| Formula | Symmetry | Method | Result |
|---|---|---|---|
| YFe5 | P6/mmm | ML-r2SCAN | orientation-averaged linear expansion coefficient α(300 K) 11.6 ppm/°C |
| Dy3Ti5Ni10B6 | P4mm, no. 99 | ML-r2SCAN, quasi-harmonic to first order | direction-averaged linear expansion coefficient αL(300 K) computed with the r2SCAN functional 9.1 ppm/°C |
| LaIr2Ge2 | I4/mmm | ML-r2SCAN | orientation-averaged linear expansion coefficient α(300 K) 8.8 ppm/°C |
| Ir2Ni | Fm-3m, no. 225 | ML-r2SCAN | orientation-averaged linear expansion coefficient α(300 K) 7.8 ppm/°C |
| Hf3Fe4Ni5Ir5 | Pnma, no. 62 | ML-r2SCAN, quasi-harmonic to first order | direction-averaged linear expansion coefficient αL(300 K) computed with the r2SCAN functional 8.5 ppm/°C |
| Fe2Ni5Al | P4/mmm, no. 123 | ML-r2SCAN, quasi-harmonic to first order | direction-averaged linear expansion coefficient αL(300 K) computed with the r2SCAN functional 11.0 ppm/°C |
| SrBeGe | P63/mmc, no. 194 | ML-r2SCAN, quasi-harmonic to first order | direction-averaged linear expansion coefficient αL(300 K) computed with the r2SCAN functional 12.3 ppm/°C |
| Sb5S7 | C2/m, no. 12 | ML-r2SCAN, quasi-harmonic to first order | direction-averaged linear expansion coefficient αL(300 K) computed with the r2SCAN functional 20.1 ppm/°C |
| Pu2SiGeO7 | Pbcn, no. 60 | ML-r2SCAN, quasi-harmonic to first order | direction-averaged linear expansion coefficient αL(300 K) computed with the r2SCAN functional 6.1 ppm/°C |
| Sr2AgP | R-3m | ML-r2SCAN+rVV10 | orientation-averaged linear expansion coefficient α(300 K) 16.3 ppm/°C |
| V3B2Mo21C14 | Amm2 | ML-r2SCAN, quasi-harmonic to first order | direction-averaged linear expansion coefficient αL(300 K) computed with the r2SCAN functional 5.6 ppm/°C |
| ordered Cd0.5Zn0.5Te0.75Se0.25 | Cmm2, no. 35 | ML-r2SCAN+rVV10, quasi-harmonic to first order | direction-averaged linear expansion coefficient αL(300 K) computed with the r2SCAN functional 6.5 ppm/°C |
| BeZnCd2O4 | P21/c, no. 14 | ML-r2SCAN, quasi-harmonic to first order | direction-averaged linear expansion coefficient αL(300 K) computed with the r2SCAN functional 5.4 ppm/°C |
| BaCuTe2O7 | C2/m, no. 12 | ML-r2SCAN, quasi-harmonic to first order | direction-averaged linear expansion coefficient αL(300 K) computed with the r2SCAN functional 10.7 ppm/°C |
| Fe3Al2Si4 | Cmcm, no. 63 | ML-r2SCAN | orientation-averaged linear expansion coefficient α(300 K) 8.5 ppm/°C |
| BeAl2O4 | Fd-3m, no. 227 | ML-r2SCAN | orientation-averaged linear expansion coefficient α(300 K) 5.8 ppm/°C |
| Hf6Sc4Ga10Pb15 | Immm, no. 71 | ML-r2SCAN, quasi-harmonic to first order | direction-averaged linear expansion coefficient αL(300 K) computed with the r2SCAN functional 16.2 ppm/°C |
| ZrTa2 | Cmcm, no. 63 | ML-r2SCAN | orientation-averaged linear expansion coefficient α(300 K) 6.5 ppm/°C |
| RaY7Mg7Au7O23 | P21/c, no. 14 | ML-r2SCAN | orientation-averaged linear expansion coefficient α(300 K) 7.6 ppm/°C |
| NaAlGeO4 | I-4, no. 82 | ML-r2SCAN | orientation-averaged linear expansion coefficient α(300 K) 6.9 ppm/°C |
| ZnC2O4 | P21/c, no. 14 | ML-r2SCAN, quasi-harmonic to first order | direction-averaged linear expansion coefficient αL(300 K) computed with the r2SCAN functional 15.1 ppm/°C |
| Cu3Ag2Zn | P63/mmc, no. 194 | ML-r2SCAN, quasi-harmonic to first order | direction-averaged linear expansion coefficient αL(300 K) computed with the r2SCAN functional 18.5 ppm/°C |
| ordered Hf0.5Zr0.5BeAs0.5P0.5 | Pmmm, no. 47 | ML-r2SCAN+rVV10 | orientation-averaged linear expansion coefficient α(300 K) 9.2 ppm/°C |
| PbBi2Sb4 | R-3m | ML-r2SCAN+rVV10, quasi-harmonic to first order | direction-averaged linear expansion coefficient αL(300 K) computed with the r2SCAN functional 14.2 ppm/°C |
| Zr2Ti10Ni2Ir4Pd | P4mm, no. 99 | ML-r2SCAN, quasi-harmonic to first order | direction-averaged linear expansion coefficient αL(300 K) computed with the r2SCAN functional 8.1 ppm/°C |
| V10Ge3Si3 | Cmmm | ML-r2SCAN | orientation-averaged linear expansion coefficient α(300 K) 8.5 ppm/°C |
| BiBO3 | R-3c, no. 167 | ML-r2SCAN, quasi-harmonic to first order | direction-averaged linear expansion coefficient αL(300 K) computed with the r2SCAN functional 6.3 ppm/°C |
| TlPO4 | Cmcm, no. 63 | ML-r2SCAN, quasi-harmonic to first order | direction-averaged linear expansion coefficient αL(300 K) computed with the r2SCAN functional 8.6 ppm/°C |
| FeCo6Rh | Amm2, no. 38 | ML-r2SCAN, quasi-harmonic to first order | direction-averaged linear expansion coefficient αL(300 K) computed with the r2SCAN functional 10.7 ppm/°C |
| PdOsSi2 | P21/m, no. 11 | ML-r2SCAN, quasi-harmonic to first order | direction-averaged linear expansion coefficient αL(300 K) computed with the r2SCAN functional 7.4 ppm/°C |
| Zr2AlAg2 | C2/m, no. 12 | ML-r2SCAN, quasi-harmonic to first order | direction-averaged linear expansion coefficient αL(300 K) computed with the r2SCAN functional 11.3 ppm/°C |
| LiSi4Zn8 | I4/mmm | ML-r2SCAN, quasi-harmonic to first order | direction-averaged linear expansion coefficient αL(300 K) computed with the r2SCAN functional 20.5 ppm/°C |